# Predictions of a model fitted to DFT (not first-principles results)

| compound | symmetry | functional | E_vac − E_VBM [eV] |
|---|---|---|---|
| CuInGeS₄(100) | #82 | ML-r2SCAN+rVV10 | 6.01 |